# A fitted model's guesses for possibly hypothetical materials

formula & theory & remark & Schottky barrier height for electrons [eV] \\
\hline
ML HfSe$_2$ supported on Ti$_3$C$_2$Cl$_2$ & ML-r2SCAN+rVV10 with HSE06 band edges & this method failed a lab check & 0.23 \\
ML SnO supported on RuAl(110) & ML-r2SCAN+rVV10 with HSE06 band edges & this method failed a lab check & 1.87 \\
ML GaS supported on Cu$_3$Au(111) & ML-r2SCAN+rVV10 with HSE06 band edges & this method failed a lab check & 0.63 \\
monolayer GaS on Sn(100) & ML-r2SCAN+rVV10 with HSE06 band edges & this method failed a lab check & 0.67 \\
ML BiOI supported on VTe$_2$ & ML-r2SCAN+rVV10 with HSE06 band edges & this method failed a lab check & 0.05 \\
ML BiOCl supported on Ru(11$\bar{2}$0) & ML-r2SCAN+rVV10 with HSE06 band edges & this method failed a lab check & -0.35 \\
ML GeS supported on As(0001) & ML-r2SCAN+rVV10 with HSE06 band edges & this method failed a lab check & 1.28 \\
monolayer HfS2 on Pb(100) & ML-r2SCAN+rVV10 with HSE06 band edges & this method failed a lab check & 0.26 \\
monolayer BiOI on NiSi2(110) & ML-r2SCAN+rVV10 with HSE06 band edges & this method failed a lab check & -0.22 \\
ML PbI$_2$ supported on Ir(110) & ML-r2SCAN+rVV10 with HSE06 band edges & this method failed a lab check & 0.57 \\
ML InSe supported on Zn(0001) & ML-r2SCAN+rVV10 with HSE06 band edges & this method failed a lab check & 0.21 \\
ML SnS$_2$ supported on Mo(110) & ML-r2SCAN+rVV10 with HSE06 band edges & this method failed a lab check & 0.98 \\
ML WSSe (S side down) supported on Zn(0001) & ML-r2SCAN+rVV10 with HSE06 band edges & this method failed a lab check & 0.37 \\
ML MoS$_2$ supported on TaN(110) & ML-r2SCAN+rVV10 with HSE06 band edges & this method failed a lab check & 0.54 \\
ML HfSe$_2$ supported on IrTe$_2$ & ML-r2SCAN+rVV10 with HSE06 band edges & this method failed a lab check & 0.30 \\
ML GaTe supported on RhTe$_2$ & ML-r2SCAN+rVV10 with HSE06 band edges & this method failed a lab check & 1.07 \\
ML HfSe$_2$ supported on Ir(111) & ML-r2SCAN+rVV10 with HSE06 band edges & this method failed a lab check & 0.43 \\
ML SnS supported on RuAl(110) & ML-r2SCAN+rVV10 with HSE06 band edges & this method failed a lab check & 0.92 \\
monolayer GaTe on NbC(100) & ML-r2SCAN+rVV10 with HSE06 band edges & this method failed a lab check & 0.30 \\
ML PtSe$_2$ supported on Cd(10$\bar{1}$0) & ML-r2SCAN+rVV10 with HSE06 band edges & this method failed a lab check & 0.68 \\
ML SnSe supported on Hf(0001) & ML-r2SCAN+rVV10 with HSE06 band edges & this method failed a lab check & 0.86 \\
ML HfSe$_2$ supported on CoSi$_2$(111) & ML-r2SCAN+rVV10 with HSE06 band edges & this method failed a lab check & 0.29 \\
ML BiOCl supported on TiS$_2$ & ML-r2SCAN+rVV10 with HSE06 band edges & this method failed a lab check & 1.27 \\
monolayer PtS2 on Rh(100) & ML-r2SCAN+rVV10 with HSE06 band edges & this method failed a lab check & 1.27 \\
monolayer h-BN on TiC(100) & ML-r2SCAN+rVV10 with HSE06 band edges & this method failed a lab check & 3.08 \\
monolayer WSe2 on Au(100) & ML-r2SCAN+rVV10 with HSE06 band edges & this method failed a lab check & 0.93 \\
ML TiS$_3$ supported on In(101) & ML-r2SCAN+rVV10 with HSE06 band edges & this method failed a lab check & 0.18 \\
monolayer antimonene on IrO2(110) & ML-r2SCAN+rVV10 with HSE06 band edges & this method failed a lab check & 0.81 \\
ML PbI$_2$ supported on ZrC(100) & ML-r2SCAN+rVV10 with HSE06 band edges & this method failed a lab check & -0.33 \\
monolayer MoS2 on Sb(0001) & ML-r2SCAN+rVV10 with HSE06 band edges & this method failed a lab check & 0.21 \\
ML TiS$_3$ supported on Cu$_3$Au(111) & ML-r2SCAN+rVV10 with HSE06 band edges & this method failed a lab check & 0.19 \\
ML GaS supported on ZrSiS & ML-r2SCAN+rVV10 with HSE06 band edges & this method failed a lab check & 1.28 \\